# Neural-network predictions for known or invented materials (not first-principles results)

Compound & Theory & Remark & Ideal work of separation [J/m2] \\
\hline
hexagonal WSe2 (0001) covered by orthorhombic BaH2 (100) & ML-r2SCAN+rVV10 & this method failed a lab check & 0.3 \\
R-3m Ti5Al2C3(0001) on I4/mmm ZrAl3(101) & ML-r2SCAN+rVV10 & this method failed a lab check & 3.7 \\
Fm-3m TiN(100) on Fm-3m Au(111) & ML-r2SCAN+rVV10 & this method failed a lab check & 1.6 \\
cubic CdS (100) covered by cubic Cu3NbSe4 (110) & ML-r2SCAN+rVV10 & this method failed a lab check & 0.8 \\
orthorhombic PtSi (101) covered by hexagonal Ru7B3 (0001) & ML-r2SCAN+rVV10 & this method failed a lab check & 4.2 \\
cubic Cu (100) covered by tetragonal Ag4SiO4 (111) & ML-r2SCAN+rVV10 & this method failed a lab check & 2.0 \\
cubic CdSe (111)B covered by orthorhombic MoO3 (100) & ML-r2SCAN+rVV10 & this method failed a lab check & 0.3 \\
Fm-3m Li2O(111) on Fm-3m NdSe(100) & ML-r2SCAN+rVV10 & this method failed a lab check & 0.5 \\
tetragonal CoF2 (100) covered by monoclinic Ta2Te3 (20-1) & ML-r2SCAN+rVV10 & this method failed a lab check & 0.2 \\
Cmcm TiSi2(010) on I-42d AgInS2(110) & ML-r2SCAN+rVV10 & this method failed a lab check & 1.8 \\
I4/mmm Ca4Sb2O(001) on Ia-3 La2O3(110) & ML-r2SCAN+rVV10 & this method failed a lab check & 1.0 \\
I-42m NiSi3P4(102) on Fd-3m Si(111), fit 2 & ML-r2SCAN+rVV10 & this method failed a lab check & 2.3 \\